According to ML-r2SCAN, Zn$_5$In$_{12}$Ni$_8$Ge$_{15}$ [#25] has an absorptive part of the interband relative permittivity at 2 eV of 26.6.

At the ML-r2SCAN level, ZrPtGe [#62] shows an absorptive part of the interband relative permittivity at 2 eV of 24.0.